crystal, symmetry, case, theory, remark, result
(001) CePdRh surface, #74, -, ML-r2SCAN, -, work function φ 3.22 eV
Cu (111)/fluorite-structured CdF2 (110), -, -, ML-r2SCAN+rVV10 with HSE06 band edges, -, electron barrier height 0.92 eV
GaN (10-10) with an Ag3Sn overlayer, -, -, ML-r2SCAN, -, interface energy per unit area 1.43 J m⁻²
GaAlGeO5, #161, -, ML-r2SCAN+rVV10, -, estimated VBM–CBM gap 3.66 eV
(0001) Rh2AuGe2 surface, #164, -, ML-r2SCAN, -, work function φ 4.91 eV
BiCu2Br6, #12, -, ML-r2SCAN+rVV10, -, estimated VBM–CBM gap 0.00 eV
ZnBeSe2, #9, -, ML-r2SCAN and r2SCAN+rVV10, -, static dielectric constant 8.6
SrLaAuS3, #63, -, ML-r2SCAN+rVV10, -, estimated VBM–CBM gap 2.01 eV
TiTe2 contact to GeS monolayer, -, -, ML-r2SCAN+rVV10 with HSE06 band edges, this method failed a lab check, electron barrier height 1.79 eV
ZrS3, #11, "V(S) defect, in the growth environment that most promotes this defect", ML-r2SCAN+rVV10 with HSE06 band edges, further charges may be stable, defect formation energy with E_F halfway between the VBM and CBM 0.30 eV
(001) ordered SnSe0.75S0.25 surface, #2, -, ML-r2SCAN+rVV10, -, E_surf 0.28 J m⁻²
Sr2MgNb2PbO10, #2, -, ML-r2SCAN, -, E_f -2.73 eV/atom